Estimates, from a fitted model

For each compound: ML-estimated elastic constant C33 [gigapascals]; ML-estimated bulk modulus [GPa]; ML-estimated mean atomic volume [Å³]; ML-estimated heat of formation [eV/atom]
Si3Rh5 | 330 220 13.13 -0.79
germanium carbide | 410 200 11.92 0.12
HoP6Si5Ga | 140 71 19.66 -0.46
Na3ScO3 | 110 71 13.92 -2.4
Al3ZnSbO7 | 190 100 12.79 -2.7
manganese tetrachloride | 23 13 24.6 -1.0